Estimates for ideal, clean interfaces

Formula & Theory & Work of separation [J/m2] \\
\hline
orthorhombic Pd7Se4(010) on hcp Os(10-11) & surrogate r2SCAN+rVV10 & 3.34 \\